{"compound": "CaGa10O16", "space_group": "No. 160", "method": "ML-r²SCAN", "clamped-ion permittivity ε∞ computed with the r2SCAN functional": 3.74}